Calculated results with some random noise added

Sb diffusing interstitially in zinc blende ZnS in F-43m (singly negative) was studied in approximate DFT (r2SCAN) (remark: In r2SCAN a form with the displaced host atom further from the guest, or the host further rearranged, lies up to 0.2 eV below the lowest compact form), where its migration barrier (in all three dimensions) equals 0.08 eV.
Within approximate hybrid DFT (HSE06), vacancy-mediated Zr diffusion on the Ge sublattice in rutile GeO2 in P42/mnm (net charge -4) is found to have a migration barrier (along [1 1 0]) of 3.04 eV.
Within approximate DFT (r2SCAN), As diffusing interstitially in monoclinic HfO2 in P21/c (triply positive) is found to have a migration barrier (along [1 0 1]) of 3.5 eV.